According to ML-r2SCAN+rVV10, the (331) surface of ZnSc2Se4 (space group Fd-3m) has a specific surface energy of 0.79 J m⁻². According to ML-DFT (r2SCAN), the tetragonal TiMoGa(411) surface (space group I4/mmm) has a specific surface energy of 2.21 J m⁻². According to ML-DFT (r2SCAN), the tetragonal PrMn2Ge2(103) surface (space group I4/mmm) has a specific surface energy of 1.03 J m⁻². According to ML-DFT (r2SCAN), the monoclinic ZnBe2S3(22-1) surface (space group Cc) has a specific surface energy of 0.66 J m⁻². At the ML-r2SCAN+rVV10 level, the (110) surface of BaPbSe2 (space group I41/amd) shows a specific surface energy of 0.40 J m⁻². According to ML-DFT (r2SCAN), the orthorhombic Li2BeCl4(001) surface (space group Fddd) has a specific surface energy of 0.14 J m⁻². At the ML-r2SCAN+rVV10 level, the rhombohedral Au2BiSb(0001) surface (space group R-3m) shows a specific surface energy of 0.74 J m⁻². At the ML-r2SCAN+rVV10 level, the monoclinic Y2Zr3Si4(102) surface (space group P21/c) shows a specific surface energy of 1.97 J m⁻².